Estimates for ideal, clean interfaces

[ML-estimated r2SCAN+rVV10] CaMg2N2(0001) with a PbSe(100) overlayer: ideal work of separation = 0.7 J m-2
[ML-estimated r2SCAN+rVV10] Be(0001)/KBr(001) (remark: this method failed a lab check: a work of adhesion's change between two substrates): ideal work of separation = 0.33 J m-2
[ML-estimated r2SCAN+rVV10] CuPd(110)/Li3PO4(110) (remark: this method failed a lab check: a work of adhesion's change between two substrates): ideal work of separation = 0.61 J m-2
[ML-estimated r2SCAN+rVV10] Ir(001)/β-silicon nitride-structured Si3N4(10−10) (remark: this method failed its lab check): ideal work of separation = 2.94 J m-2
[ML-estimated r2SCAN+rVV10] Sn2S3(001) with a hexagonal BN(0001) overlayer: ideal work of separation = 0.23 J m-2
[ML-estimated r2SCAN+rVV10] CuInO2(01-12) with a La2O2Te(101) overlayer: ideal work of separation = 0.77 J m-2
[ML-estimated r2SCAN+rVV10] P-31c Ti3O(10-11) on Pmmn TaNi3(001): ideal work of separation = 4.23 J m-2
[ML-estimated r2SCAN+rVV10] PrCuS2(001) with a Nb3Au(111) overlayer (remark: this method failed a lab check: work of separation): ideal work of separation = 2.35 J m-2
[ML-estimated r2SCAN+rVV10] GdSb(100) with an YSe(100) overlayer: ideal work of separation = 1.24 J m-2
[ML-estimated r2SCAN+rVV10] Ba2OTe(001) with a Be(0001) overlayer (remark: this method failed a lab check: work of separation): ideal work of separation = 0.59 J m-2
[ML-estimated r2SCAN+rVV10] GaP(100) with an As2Te3(001) overlayer: ideal work of separation = 0.63 J m-2
[ML-estimated r2SCAN+rVV10] Lu2Si2O7(110) with a CaF2(111) overlayer: ideal work of separation = 1.26 J m-2
[ML-estimated r2SCAN+rVV10] CaAl4O7(100) with a FePt(100) overlayer (remark: this method failed a lab check: work of separation): ideal work of separation = 1.16 J m-2
[ML-estimated r2SCAN+rVV10] Ba2HfS4(001) with a TiSi2(010) (Cmcm) overlayer (remark: this method failed a lab check: work of separation): ideal work of separation = 1.13 J m-2
[ML-estimated r2SCAN+rVV10] Rh(111) on YTaO4(−111) (M′-fergusonite structure) (remark: this method failed a lab check: a work of adhesion's change between two substrates): ideal work of separation = 1.17 J m-2
[ML-estimated r2SCAN+rVV10] P63mc CdS(10-10) on Cmcm KCuO2(010): ideal work of separation = 0.21 J m-2